Approximate values from a learned model for possibly hypothetical materials:

ML-r2SCAN+rVV10 predicts that calcium sulfide (100) [Fm-3m]/CZTSe (100) [I-4] (remark: this method failed a lab check) has a work of separation W_sep of 0.3 J m-2.
ML-r2SCAN+rVV10 predicts that Ca4Sb2O (001) [I4/mmm]/rubidium hexachloroplatinate (110) [Fm-3m], lattice match 3 (remark: this method failed a lab check) has a work of separation W_sep of 0.5 J m-2.
ML-r2SCAN+rVV10 gives cobalt monosilicide (111) [P2_13]/niobium arsenide (101) [I4_1md] (remark: this method failed a lab check) a work of separation W_sep of 3.3 J m-2.
ML-r2SCAN+rVV10 gives P63mc BeO(10-10) on P21/c As2Se3(010) (remark: this method failed a lab check) a work of separation W_sep of 0.4 J m-2.
ML-r2SCAN+rVV10 predicts that Fm-3m Ir(111) on R-3m Bi2Se3(0001) (remark: this method failed a lab check) has a work of separation W_sep of 1.3 J m-2.
ML-r2SCAN+rVV10 gives P63mc InN(11-20) on Fm-3m SrF2(110), fit 2 (remark: this method failed a lab check) a work of separation W_sep of 0.7 J m-2.
ML-r2SCAN+rVV10 gives rhodium monotelluride (10-10) [P6_3/mmc]/HgIn (01-12) [R-3m] (remark: this method failed a lab check) a work of separation W_sep of 1.1 J m-2.
ML-r2SCAN+rVV10 predicts that GST (0001) [P-3m1]/CZTS (001) [I-4], lattice match 2 (remark: this method failed a lab check) has a work of separation W_sep of 0.5 J m-2.
ML-r2SCAN+rVV10 predicts that niobium diarsenide (001) [C2/m]/cobalt disilicide (111) [Fm-3m] (remark: this method failed a lab check) has a work of separation W_sep of 2.9 J m-2.
ML-r2SCAN+rVV10 predicts that TaIr3 (100) [Pm-3m]/boron subarsenide (10-11) [R-3m] (remark: this method failed a lab check) has a work of separation W_sep of 4.6 J m-2.
ML-r2SCAN+rVV10 predicts that P63cm GdInO3(10-10) on F-43m TbNiSb(100) (remark: this method failed a lab check) has a work of separation W_sep of 1.8 J m-2.
ML-r2SCAN+rVV10 predicts that F-43m BP(110) on F-43m GaAs(111)A, fit 3 (remark: this method failed a lab check) has a work of separation W_sep of 1.4 J m-2.
ML-r2SCAN+rVV10 gives Fm-3m PbS(111) on P-1 Te3SeO8(001) (remark: this method failed a lab check) a work of separation W_sep of 0.2 J m-2.
ML-r2SCAN+rVV10 gives vanadium aluminum carbide (0001) [P6_3/mmc]/tantalum nitride (10-11) [P-62m] (remark: this method failed a lab check) a work of separation W_sep of 4.4 J m-2.
ML-r2SCAN+rVV10 predicts that neodymium aluminate (11-20) [R-3c]/FeNi3 (100) [Pm-3m] (remark: this method failed a lab check) has a work of separation W_sep of 2.0 J m-2.
ML-r2SCAN+rVV10 gives holmium arsenide (100) [Fm-3m]/barium zirconate (100) [Pm-3m] (remark: this method failed a lab check) a work of separation W_sep of 1.5 J m-2.
ML-r2SCAN+rVV10 predicts that Pm-3m LaCd(110) on Fm-3m ZrC(100) (remark: this method failed a lab check) has a work of separation W_sep of 1.9 J m-2.
ML-r2SCAN+rVV10 gives Pmn21 Cu3AsS4(010) on Pnma Ca2Si(100) (remark: this method failed a lab check) a work of separation W_sep of 1.9 J m-2.
ML-r2SCAN+rVV10 gives TmIn3 (100) [Pm-3m]/zinc orthostannate (001) [Imma] [spinel (100)] (remark: this method failed a lab check) a work of separation W_sep of 2.5 J m-2.
ML-r2SCAN+rVV10 predicts that trimolybdenum silicide (100) [Pm-3n]/TaRu (101) [P4/mmm] (remark: this method failed a lab check) has a work of separation W_sep of 4.7 J m-2.
ML-r2SCAN+rVV10 predicts that lead (100) [Fm-3m]/diplatinum silicide (101) [I4/mmm], lattice match 3 (remark: this method failed a lab check) has a work of separation W_sep of 1.9 J m-2.
ML-r2SCAN+rVV10 gives gallium antimonide (110) [F-43m]/yttrium disilicate (010) [C2/m] (remark: this method failed a lab check) a work of separation W_sep of 0.6 J m-2.
ML-r2SCAN+rVV10 predicts that lithium sulfide (111) [Fm-3m]/chromia (10-11) [R-3c], lattice match 2 (remark: this method failed a lab check) has a work of separation W_sep of 1.1 J m-2.
ML-r2SCAN+rVV10 predicts that calcium chloride (010) [Pnnm]/xenon (100) [Fm-3m] (remark: this method failed a lab check) has a work of separation W_sep of 0.1 J m-2.
ML-r2SCAN+rVV10 gives strontium hafnate (010) [Pnma]/cobalt (0001) [P6_3/mmc] (remark: this method failed a lab check) a work of separation W_sep of 1.8 J m-2.
ML-r2SCAN+rVV10 predicts that zinc sulfide (110) [F-43m]/zinc fluoride (100) [P4_2/mnm] (remark: this method failed a lab check) has a work of separation W_sep of 0.6 J m-2.
ML-r2SCAN+rVV10 gives Pm-3m SrTiO3(110) on Pmmn Cu3Al(001) (remark: this method failed a lab check) a work of separation W_sep of 1.4 J m-2.
ML-r2SCAN+rVV10 predicts that cobalt distannide (110) [I4/mcm]/molybdenum dioxide (010) [P2_1/c] (remark: this method failed a lab check) has a work of separation W_sep of 1.1 J m-2.
ML-r2SCAN+rVV10 gives ruthenium (10-10) [P6_3/mmc]/Cd2GeAs4 (001) [Pnma] (remark: this method failed a lab check) a work of separation W_sep of 2.8 J m-2.
ML-r2SCAN+rVV10 predicts that germanium selenide (100) [Pnma]/CsS (101) [Immm] (remark: this method failed a lab check) has a work of separation W_sep of 0.3 J m-2.
ML-r2SCAN+rVV10 gives magnesium oxide (100) [Fm-3m]/barium triselenide (100) [P-42_1m] (remark: this method failed a lab check) a work of separation W_sep of 0.3 J m-2.
ML-r2SCAN+rVV10 gives R-3m RbDyO2(0001) on Pnma Sn2S3(001) (remark: this method failed a lab check) a work of separation W_sep of 0.3 J m-2.